Surrogate-model predictions

1. monoclinic HfO2 in P21/c, interstitial Be atom in the first coordination shell of O on the Hf sublattice: ML-predicted HSE06 binding energy of the 0 complex 3.04 eV
2. 4H-SiC, fluorine replacing a carbon atom paired with an extra, interstitial sodium atom: ML-predicted HSE06 energy gain upon F_C(+1) + Na_i(+1) → F_C–Na_i(+2) 0.33 eV
3. zinc-blende GaAs in F-43m, nearest-neighbor pair of an yttrium atom occupying a gallium site and silver on the gallium site: ML-estimated HSE06 binding energy in the neutral charge state 0.09 eV
4. molybdenite (MoS2) in P63/mmc, nearest-neighbour configuration of one Co atom in an interstitial position and one Fe atom in an interstitial position: ML-HSE06 energy gain upon Co_i(0) + Fe_i(+1) → Co_i–Fe_i(+1) 0.34 eV